ML estimates for possibly hypothetical materials (not simulated directly):

Calculations on orthorhombic HfRh₄Zn₂ in Cmmm, #65 with ML-DFT-r2SCAN yield a magnetization M of 0.001 μ_B/atom.